Machine-learning estimates, not calculations

Calculations on the H–Al complex (H<sub>i</sub>–Al<sub>Ga</sub>) in zinc-blende GaAs with ML-predicted HSE (remark: shallow levels aren't counted) yield a transition level above valence band (+1/-1) of 0.83 eV.

With estimated HSE, we obtain for the Cd–C complex (CdZn–CZn) in cubic ZnSe a binding energy (positive if they attract) (between neutral defects) of 0.4 eV.

Calculations on the S–Mo complex (SO–MoGa) in beta-Ga<sub>2</sub>O<sub>3</sub> with estimated HSE (remark: shallow levels aren't counted) yield a transition level below conduction band (+6/+5) of 3.7 eV.

Calculations on the O–Mg complex (OS–MgMo) in molybdenite (MoS<sub>2</sub>) [P6<sub>3</sub>/mmc] with ML-estimated HSE yield a binding energy (positive if they attract) (Fermi level at the conduction band's bottom) of 0.49 eV.

Calculations on the vacancy–C complex (VAl–CAl) in theta-Al<sub>2</sub>O<sub>3</sub> with ML-predicted HSE yield a binding energy (positive if they attract) (between neutral defects) of 4.88 eV.

With estimated HSE, we obtain for Nb on Ca's site next to interstitial F in CaF2 [Fm-3m] a binding energy (positive if they attract) (Nb_Ca(+1) + F_i(-1) → Nb_Ca–F_i(0)) of 0.78 eV.

Calculations on P interstitial migration in GeO<sub>2</sub> [P3<sub>1</sub>21] (α-quartz, 3+ charge state) with ML-HSE yield a migration barrier of 1.54 eV.

With ML-HSE, we obtain for the Ga–Be complex (GaSi–BeSi) in hafnon (HfSiO<sub>4</sub>) (remark: shallow levels aren't counted) a transition level above valence band (-1/-2) of 1.93 eV.

Calculations on the O–Ge complex (O<sub>i</sub>–Ge<sub>C</sub>) in 4H-SiC with ML-HSE yield a binding energy (positive if they attract) (Fermi level at mid-gap) of 0.02 eV.

Calculations on the O–Na complex (ON–NaSi) in Si<sub>2</sub>N<sub>2</sub>O [Cmc2<sub>1</sub>] with ML-estimated HSE yield a binding energy (positive if they attract) (between neutral defects) of 6.07 eV.

Calculations on vanadium interstitial migration in Si [Fd-3m] (diamond-cubic, 1+ charge state) with ML-estimated r²SCAN yield a migration barrier of 1.19 eV.

With ML-HSE, we obtain for the Mg–Lu complex (MgGa–LuGa) in α-GaN a binding energy (positive if they attract) (Lu_Ga(0) + Mg_Ga(-1) → Lu_Ga–Mg_Ga(-1)) of 0.01 eV.